amorphous SiO2–Al2O3 (88.9 mol% SiO2, 11.1 mol% Al2O3); ML-DFT-r2SCAN (remark: a learned potential made the glass); energy of formation: -2.93 eV/atom
amorphous Fe80Si12B8 (at.%); ML-DFT-r2SCAN (remark: a learned potential made the glass); mass density: 7.14 g cm⁻³
β-AlGaO3/β-In0.25Ga1.75O3, strained to β-Al1.25Ga0.75O3 (001); an ML model of a dielectric-dependent hybrid+SOC (remark: this method failed a lab check); conduction band offset (second layer relative to the first layer): -1.26 eV
TiS2/monolayer WSe2 junction; ML-r²SCAN+rVV10; work of adhesion W_adh for rigid separation: 0.31 J m-2
La(SiO3)F [P-62c]; ML-DFT-r2SCAN; elastic shear modulus: 48.3 GPa
InGeTe3 [R-3]; ML-DFT-r2SCAN (remark: without LO-TO splitting); highest-frequency Γ mode without LO–TO splitting: 281 1/cm
amorphous C45B20Si20N15 (ρ = 2.971 g/cm³); ML-DFT-r2SCAN (remark: a learned potential made the glass); static relative permittivity: 12.3
Pt(Pb) alloy at 700 K; ML-DFT-r2SCAN; intergranular segregation free energy: -0.56 eV
monoclinic Ca2O7V2 [#14], Ca–V antisite pair, charge: 0; ML-r²SCAN+U; ΔE for site exchange of a nearby atom pair: 4.29 eV
PdPb2 on BAs(110); ML-r²SCAN with HSE06 band edges (remark: this method failed a lab check); n-type barrier height: 1.49 eV
tetragonal Au4Zr3 [#139]; ML-DFT-r2SCAN; elastic shear modulus: 58 GPa
TiN(001) deposited on YB6(111); ML-r²SCAN+rVV10 (remark: this method failed a lab check); ideal work of separation: 1.31 J m-2
monoclinic Ta6TiW3(001) surface [#11]; ML-DFT-r2SCAN; work function: 4.08 eV
amorphous Si22C74O4 (at.%, ρ = 2.133 g/cm³); ML-r²SCAN+rVV10 (remark: a learned potential made the glass); Young's modulus: 164 GPa
tetragonal Ca5Nd8O21Pd4 [#87]; ML-r²SCAN+U (remark: without LO-TO splitting); highest-frequency Γ mode without LO–TO splitting: 616 1/cm
amorphous Ni63W24P13 (at.%); ML-DFT-r2SCAN (remark: a learned potential made the glass; the modulus is about 15% above a fully relaxed glass's); Young's modulus: 159 GPa